Machine-learning estimates, not calculations

[ML-estimated r2SCAN+rVV10] trigonal SiTe2(0001)/tetragonal CuBSe2(110) interface (remark: this method failed a lab check: work of separation): W_sep = 0.24 J m⁻²
[ML-estimated r2SCAN+rVV10] Pm-3m FeCo(110) on Pm-3m HoRh(111): W_sep = 3.45 J m⁻²
[ML-estimated r2SCAN+rVV10] zircon-type ZrSiO4(100) covered by Au(001) (remark: this method failed a lab check: a work of adhesion's change between two substrates): W_sep = 0.71 J m⁻²
[ML-estimated r2SCAN+rVV10] cubic YSb(100)/cubic KCl(110) interface (remark: this method failed a lab check: work of separation): W_sep = 0.39 J m⁻²
[ML-estimated r2SCAN+rVV10] tetragonal NbRu(111)/monoclinic Ni3Sn4(001) interface: W_sep = 3.47 J m⁻²
[ML-estimated r2SCAN+rVV10] rock salt-type LiCl(110) covered by CuPd(110) (remark: this method failed a lab check: a work of adhesion's change between two substrates): W_sep = 0.67 J m⁻²
[ML-estimated r2SCAN+rVV10] P63/mmc WSe2(0001) on R-3m CdCl2(0001): W_sep = 0.23 J m⁻²
[ML-estimated r2SCAN+rVV10] hexagonal Ti3Se4(11-20)/tetragonal FeNi(100) interface: W_sep = 1.67 J m⁻²
[ML-estimated r2SCAN+rVV10] tetragonal Ta2Ni(211)/orthorhombic GeF2(011) interface (remark: this method failed a lab check: work of separation): W_sep = 2.81 J m⁻²
[ML-estimated r2SCAN+rVV10] P63/mmc Hf(10-11) on P63/mmc Co(10-10): W_sep = 4.48 J m⁻²
[ML-estimated r2SCAN+rVV10] full-Heusler Co2MnAl(100)/cubic TaIr3(100) interface: W_sep = 6.39 J m⁻²
[ML-estimated r2SCAN+rVV10] Pm-3m LaZn(110) on P-6m2 MoP(10-10): W_sep = 2.94 J m⁻²
[ML-estimated r2SCAN+rVV10] Pnma SrHfO3(010) on Fm-3m RbH(100): W_sep = 1.63 J m⁻²
[ML-estimated r2SCAN+rVV10] R-3 CaSnO3(0001) on P63/mmc InSe(0001): W_sep = 0.38 J m⁻²
[ML-estimated r2SCAN+rVV10] tetragonal AlGaAs2(112) [zincblende (110)]/cubic ZnGa2O4(110) interface: W_sep = 1.43 J m⁻²
[ML-estimated r2SCAN+rVV10] Ce(001) on Ti-ended Ti2SC(0001) (211 MAX structure) (remark: this method has passed no lab check, and failed one on pairs that react): W_sep = 2.81 J m⁻²